Values estimated by a neural network (not first-principles results)

According to ML-r²SCAN+rVV10, monolayer HfSe2 on TiS2 has a unrelaxed work of separation of 0.24 J/m².
According to ML-DFT (r2SCAN), CsLiMnSe₂ (I4̄m2) has an electron effective mass of 1.68 electron masses.
At the ML-HSE06 + SOC level, In₀.₅Al₀.₅As₀.₆₈₇₅Sb₀.₃₁₂₅/GaP, coherently strained to (110)-oriented CdSe₀.₆₈₇₅Te₀.₃₁₂₅ (remark: this method failed a lab check) shows an electron barrier from the first layer into the second of -0.45 eV.
At the ML-r²SCAN on a learned potential's paths level, Ba migration by the interstitial mechanism in BaSr8Ca3 (P-31m) (path: the easiest) shows a migration barrier of 0.31 eV.
According to ML-DFT (r2SCAN), Th5Pt4Al (P2/m) has a bulk modulus of 106 GPa.
According to ML-r²SCAN with HSE06 band edges, Ag vacancy in AgIn5Se8 (P-42m) (remark: further charges may be stable) has a transition level above valence band (0/-1) of 0.20 eV.
At the ML-hybrid DFT (HSE06) level, the (101̄4) facet of CaTi₄(AsO₄)₆ (R3̄) (from the bulk band edges) shows an ionization energy of 8.96 eV.
At the ML-DFT (r2SCAN) level, Zr3N4 (I-43d) (at 300 K) shows an isotopically pure lattice thermal conductivity of 8.1 W/(m K).